Estimated by a model fitted to DFT

Cmcm LaRh(010) on Fm-3m TiN(100) / ML-r2SCAN+rVV10 / work of separation W_sep 1.2 J m⁻²
hexagonal NbN(10-12) covered by orthorhombic HfGe2(010) / ML-r2SCAN+rVV10 / work of separation W_sep 3.6 J m⁻²
orthorhombic Sr2PdO3(001) covered by hexagonal NbN(10-10) / ML-r2SCAN+rVV10 (remark: this method failed a lab check: work of separation) / work of separation W_sep 0.8 J m⁻²
Pm-3m Ni3Si(111) on R-3 BiI3(01-12) / ML-r2SCAN+rVV10 (remark: this method failed a lab check: work of separation) / work of separation W_sep 1.2 J m⁻²
orthorhombic AlGaN2(010) [wurtzite (10-10)] covered by hexagonal Hf(0001) / ML-r2SCAN+rVV10 (remark: this method failed a lab check: work of separation) / work of separation W_sep 3.2 J m⁻²
orthorhombic ZrO2(100) covered by cubic RbI(110) / ML-r2SCAN+rVV10 / work of separation W_sep 0.4 J m⁻²
orthorhombic ThS2(100) covered by cubic Ti3AlN(100) / ML-r2SCAN+rVV10 (remark: this method failed a lab check: work of separation) / work of separation W_sep 2.3 J m⁻²
tetragonal Sr4As2O(001) covered by cubic Ni3Si(100) / ML-r2SCAN+rVV10 (remark: this method failed a lab check: work of separation) / work of separation W_sep 1.8 J m⁻²
Fm-3m HfN(100) on I-42d AgGaS2(110) / ML-r2SCAN+rVV10 (remark: this method failed a lab check: work of separation) / work of separation W_sep 1.7 J m⁻²
cubic Pd(100) covered by cubic TmTl(111) / ML-r2SCAN+rVV10 / work of separation W_sep 3.9 J m⁻²
Fm-3m NaBr(100) on R3m Sb2TeSe2(0001) / ML-r2SCAN+rVV10 / work of separation W_sep 0.2 J m⁻²
hexagonal YbSi2(11-21) covered by tetragonal In(001) / ML-r2SCAN+rVV10 / work of separation W_sep 1.1 J m⁻²